ML-r²SCAN gives Y<sub>18</sub>Ca<sub>7</sub>Sr<sub>3</sub>SO<sub>39</sub> in Pnma, orthorhombic an electronic dielectric constant of 3.7.
ML-LDA gives a (111)-oriented surface of AlPtSr<sub>4</sub>O<sub>3</sub>N in P4/nmm, tetragonal a specific surface energy of 0.9 J m⁻².